About these data: all values are estimated by a machine-learned model of the named method and are neither calculated nor measured. Some random noise has been added.

[ML-estimated HSE06] The binding energy (drop in energy from two distant neutral defects to one neutral pair) for one Ta atom in an interstitial position and an interstitial O atom in adjacent positions in the Si (Fd-3m) lattice is 0.39 eV.
[ML-estimated r2SCAN] The solute segregation energy (energy with the dopant at its preferred interface site less that with it in the semiconductor) for P occupying one Si site where Ni3B meets SiGe(110) (remark: an idealized interface) is -0.8 eV.
The ML-estimated HSE06 value of the interstitial-to-cluster binding energy for Ge containing the Cu interstitial attached to a complex of one vacancy and three Ga on adjoining lattice sites (remark: all defects neutral) is 3.10 eV.
The defect-pair binding energy that ML-estimated HSE06 assigns to a substitutional Ag atom and interstitial Hf side by side in germanium (remark: all defects neutral) is 2.07 eV.
What does ML-estimated HSE06 give for the capture energy (drop in energy on adding one neutral interstitial to the neutral cluster) of a complex of one vacancy and one C on adjoining lattice sites in Ge with H at an interstitial site attached? 3.3 eV.
For the interfacial dopant segregation energy of the C interstitial in the interfacial region of FeCo2Si/Si(110) (remark: an idealized interface), ML-estimated r2SCAN yields -2.27 eV.
The ML-estimated r2SCAN+rVV10 value of the separation energy per unit area (after relaxation, impurity kept on the side that minimizes the energy) for a layer of Fe(110) on a substrate of Pt-ended PtCoO2(0001) (delafossite structure) with O at a dose of 4.4e14 cm^-2 sandwiched between them (remark: this method has passed no lab check, and failed one on pairs that react) is 4.2 J/m2.
Q: What is the ML-estimated HSE06 neutral binding energy (referenced to the two isolated neutral defects, positive if pairing is favoured) for the first-neighbour pair formed by substitutional F on the Ge site and the Pd_Si substitutional defect in SiGe, ordered as zinc blende (the real alloy is random)? A: 2.7 eV.
The table lists the ML-estimated HSE06 neutral-state binding energy for a vacant Cd site next to Se substituting for Te in zinc-blende CdTe as -0.2 eV.
For the interfacial work of separation of NiAl(110) on FeB-type TiB(101) with 11.5 N atoms per square nanometre between them (remark: not checked against measurements), ML-estimated r2SCAN yields 2.1 J/m².
For the Pb(001)/RhSi(110) (FeSi structure) junction incorporating Cl at 1 monolayer coverage (remark: not checked against measurements), the impurity-modified work of separation at the ML-estimated r2SCAN level of theory is 0.2 J/m².
What does ML-estimated r2SCAN give for the segregation energy (minimum dopant energy over interface sites minus its energy within the semiconductor) of a single Ni interstitial located at the SiGe(110)/Pt2Si (ThH2 type) boundary (remark: an idealized interface)? about -1.79 eV.
Applied to silicon with a substitutional As atom sitting right next to an extra Ru atom between lattice sites, ML-estimated HSE06 gives the binding energy (drop in energy from two distant neutral defects to one neutral pair) as about 0.24 eV.
Result for one Ta atom in place of a host Ge atom and a single W interstitial side by side in SiGe, ordered as zinc blende (the real alloy is random), ML-estimated HSE06 level, neutral-pair binding energy (positive when the pair is more stable than its separate neutral parts): about 1.4 eV.
Within the ML-estimated r2SCAN approximation, the work of separation after relaxation for Be(0001) deposited over 5.2 Ti atoms per square nanometre on B-ended aluminium diboride-type TaB2(0001) (remark: not checked against measurements) takes the value about 2.0 J/m².
For an interface holding H at a dose of 2.0e14 cm^-2 between Pt(111) and wurtzite-type ZnO(10-10) (remark: this method failed a lab check: a work of adhesion's change between two substrates), the ML-estimated r2SCAN+rVV10 film-substrate work of separation (including relaxation, with the impurity remaining on the surface where it is more stable) is 1.6 J/m2.
In ML-estimated r2SCAN, the relaxed film-substrate work of separation associated with Cr(110) deposited over 0.14 ML of Cl on TaC(110) (rock salt structure) (remark: not checked against measurements) is 3.2 J/m².
